Formula  Method  Electron injection barrier [eV]
tungsten(110)–Sr-terminated strontium stannate (010) (orthorhombic perovskite structure) interface  ML-r2SCAN+rVV10 with HSE06 band edges  -0.2
gold(001)–aluminum fluoride (11−20) (rhombohedral trifluoride structure) interface  ML-r2SCAN+rVV10 with HSE06 band edges  2.0